ML estimates for real and hypothetical materials:

When HMg6CoO8 in Cccm, no. 66 is calculated with ML-r2SCAN+U, the universal anisotropic index is 0.050.
We ran ML-r²SCAN on Sc5Ba2N7 in Cmmm and found that its universal anisotropic index is 0.78.
When SrTlScTe3 in P21/m, no. 11 is calculated with ML-r2SCAN+rVV10, the universal anisotropic index is 1.15.
We ran ML-r2SCAN+rVV10 on C11H12N2OS in P-1 and found that its universal anisotropic index is 3.8.
We ran ML-r²SCAN on BaSiC2 in Cmcm, no. 63 and found that its universal anisotropic index is 3.8.
We ran ML-r²SCAN on Ca2PtAs2 in C2/m, no. 12 and found that its universal anisotropic index is 0.52.
When TiRh4Cu3 in P4/mmm, no. 123 is calculated with ML-r²SCAN, the universal anisotropic index is 1.53.
We ran ML-r²SCAN on Ag2Hf(BO3)2 in C2/m, no. 12 and found that its universal anisotropic index is 8.9.
We ran ML-r²SCAN on Sr4MgCuAl2 in R-3m, no. 166 and found that its universal anisotropic index is 1.11.
When Ca3Cu4SnBi2O10 in R3, no. 146 is calculated with ML-r²SCAN, the universal anisotropic index is 3.9.
When Lu5Ir4Si10 in P4/mbm is calculated with ML-r²SCAN, the universal anisotropic index is 0.251.
We ran ML-r²SCAN on Zn2ScPt3Si4 in P-4m2, no. 115 and found that its universal anisotropic index is 0.85.
When Ru2As3P in Pm, no. 6 is calculated with ML-r²SCAN, the universal anisotropic index is 0.47.
When La2NiP2 in P63/mmc is calculated with ML-r²SCAN, the universal anisotropic index is 0.131.
We ran ML-r²SCAN on Nb2PtNi in Pmmm and found that its universal anisotropic index is 1.87.
We ran ML-r²SCAN on NiNbP2 in R-3m, no. 166 and found that its universal anisotropic index is 0.66.